Estimates for ideal, clean interfaces

Compound & Theory & Remark & Interface separation energy [J/m^2] \\
\hline
monoclinic Pt₅Se₄(001) on top of orthorhombic Ti₉Se₂(010) & ML-predicted r2SCAN+rVV10 & - & 2.12 \\
rhombohedral CaCN₂(112̄0) on top of hexagonal MoTe₂(0001) & ML-predicted r2SCAN+rVV10 & - & 0.35 \\
high-temperature hexagonal BaAl₂O₄(0001) on top of rhombohedral ZrCl₂(0001) & ML-predicted r2SCAN+rVV10 & - & 0.24 \\
face-centered cubic Th(100) on top of matlockite-type BaHCl(001) & ML-predicted r2SCAN+rVV10 & this method failed a lab check: work of separation & 0.46 \\
Fm-3m Cs2TeBr6(100) on I-4 ZnAl2Se4(100) & ML-predicted r2SCAN+rVV10 & - & 0.14 \\
CaCu5-type YCo₅(101̄0) on top of rhombohedral Ga₂O₃(011̄2) & ML-predicted r2SCAN+rVV10 & this method failed a lab check: work of separation & 2.38 \\
body-centered cubic Li(110) on top of wurtzite-derived Zn₂PN₃(100) & ML-predicted r2SCAN+rVV10 & this method failed a lab check: work of separation & 1.61 \\
hexagonal ZnS(0001)A [4H polytype] on top of hexagonal Li₃As(101̄0) & ML-predicted r2SCAN+rVV10 & - & 0.83 \\
orthorhombic K₂PtS₂(011) on top of cubic RuS₂(100) & ML-predicted r2SCAN+rVV10 & - & 0.44 \\
Fm-3m TbAs(100) on Pnma LaYO3(100) & ML-predicted r2SCAN+rVV10 & this method failed a lab check: work of separation & 0.99 \\
hexagonal MoP(0001) on top of orthorhombic CaZrO₃(010) & ML-predicted r2SCAN+rVV10 & this method failed a lab check: work of separation & 2.3 \\
orthorhombic GeSe(100) on top of trigonal Ho₂O₂Se(011̄1) & ML-predicted r2SCAN+rVV10 & - & 0.48 \\
P63/mmc Mg(0001) on Fddd RuAl2(001) & ML-predicted r2SCAN+rVV10 & this method failed a lab check: work of separation & 2.06 \\
hexagonal Be(0001) on top of β-Li₃Sb(111) & ML-predicted r2SCAN+rVV10 & this method failed a lab check: work of separation & 1.05 \\
M-LiTa₃O₈(110) on top of tetragonal ZnP₂(001) & ML-predicted r2SCAN+rVV10 & - & 0.59 \\
trigonal Te(101̄0) on top of tetragonal MgSiAs₂(001) & ML-predicted r2SCAN+rVV10 & - & 0.93 \\